Estimates, from a fitted model

Columns: ML-estimated energy gap [eV]; ML-estimated mean atomic volume [Å³]; ML-estimated thermal conductivity [W m⁻¹ K⁻¹]
Mg0.8TeHg0.2 is 1.83 33 1.42
Mo₀.₉₂W₀.₀₈S₀.₂₈Se₁.₇₂ is 1.62 19.8 19.3
Gd₂Co₂S₂O₃ is 1.64 15.0 2.56
Eu₂NiZr₂S₆O (P4̄2₁m, no. 113) is 1.14 20 1.33
ZrMnTlO₃ is 2.33 14.7 2.15
HfGe₃C₂N₂O₉ is 4.93 15.9 3.54
K₀.₀₆ScTl₀.₉₄Se₂ is 0.99 26 1.08
Cd₀.₀₄Zn₀.₉₆S is 3.54 20 10.2
Al₀.₇₈In₀.₂₂P is 2.40 22 17.9
Pd₀.₂Fe₀.₈Se₁.₈₈ is 0.46 18.5 2.94
GdSb3Se6 is 0.73 27 0.73
DyB(NbO₄)₂ is 4.31 11.4 2.81
Al₀.₂₅Ga₁.₇₅O₃ is 5.14 10.4 7.6
RhBr₃ is 1.50 26 1.96
EuAs₂YO₈ (I4₁/amd, no. 141) is 3.63 13.4 6.4
MnOF is 2.30 11.0 3.17